Learned estimates of DFT results for materials that may not exist (not first-principles results)

Compound & Symmetry & System & Theory & Remark & Result \\
\hline
stack with a mixed oxide of scandium (50%) and tantalum (50%) between amorphous SiO2 and amorphous HfO2 & - & - & ML-DFT-r2SCAN & a learned potential made the glass; this method failed a lab check; the HfO2 is largely crystalline & threshold shift -0.094 V \\
Cd3Ta14S24 & P1 & - & ML-DFT-HSE06 & - & estimated band gap 0.24 eV \\
film of CuPd(110) on rutile-structured GeO2(100) & - & - & ML-r²SCAN+rVV10 with HSE06 band edges & - & electron barrier -0.14 eV \\
Hf2Ga2Br & P-6m2 & (20-21) slab & ML-DFT-r2SCAN & - & work function 4.05 eV \\
Hf & Im-3m & dilute solid solution of aluminum & ML-DFT-r2SCAN & - & heat of solution from its element -0.55 eV \\
Cd4CuO5 & R-3m & - & ML-DFT-HSE06 & - & estimated band gap 1.01 eV \\
Li7As3O11 & I4/m & - & ML-DFT-HSE06 & - & electronic permittivity 2.60 \\
Ba3Hf2TiO9 & P-3m1 & (0001) slab, from the bulk band edges & ML-DFT-HSE06 & - & ionization potential 4.87 eV \\
Y2ScSbO7 & Imma & - & ML-GW (G₀W₀@r²SCAN) & - & estimated band gap 5.44 eV \\
Ti2Mn4Zn3C3 & C2/c & - & ML-DFT-r2SCAN & - & formation energy -0.33 eV per atom \\
non-crystalline Ti0.49Hf0.32Si0.19O2 & - & - & ML-r²SCAN with HSE06's shift & a learned potential made the glass; this method failed a lab check & estimated Tauc gap 4.27 eV \\
La2CuAu3Ti4 & P-4m2 & - & ML-DFT-r2SCAN & - & plasma frequency 2.25 eV \\
ScIn3/α-Ga2O3(0001) metal-semiconductor junction & - & - & ML-r²SCAN with HSE06 band edges & this method failed a lab check & electron barrier 0.21 eV \\
Zn3Sb4O6F6 & I-43m & (310) slab & ML-DFT-r2SCAN & - & surface energy 0.54 J/m² \\
YCu2 on CdTe(001) & - & - & ML-r²SCAN with HSE06 band edges & this method failed a lab check & electron barrier 0.11 eV \\
Ti4Al2W3Se3O25 & P21/m & (101) surface & ML-DFT-r2SCAN & - & ionization potential 6.81 eV \\